Properties predicted by machine learning.

According to ML-r²SCAN, Ca5MnP4 (Cm, monoclinic) has a rigidity modulus of 24.7 GPa.